Calculated results with some random noise added

{"formula": "3C-SiC", "case": "Be_i in charge state +2", "xc": "approximate HSE06", "migration barrier (in all three dimensions) [eV]": 1.92}